These calculated values have been blurred a little, so none is exact

corundum (Al2O3), nearest-neighbor pair of substitutional Hf on the Al sublattice and C substituting for O by approximate HSE06 -> transition level above valence band (+3/+2) 2.01 eV
monoclinic HfO2, S_O-Si_Hf pair by approximate HSE06 (remark: S_O–Si_Hf(+4) has rearranged away from the named sites; a level of S_O–Si_Hf may be missing) -> thermodynamic charge transition level (+4/0) from the valence band 1.86 eV